Surrogate-model predictions

Formula	Symmetry	Case	Method	Result
ZnTe	F-43m	C atom at an interstitial site in the +2 charge state, zinc-blende	estimated HSE06	migration barrier 0.87 eV
SiO2	P3221	Bi in interstitial configuration in the 0 charge state, α-quartz	ML-r2SCAN	activation energy for migration 0.55 eV